## Tl2TiO3 [Cmcm]
ML-DFT (r2SCAN) results
formation energy per atom: -2.01 eV per atom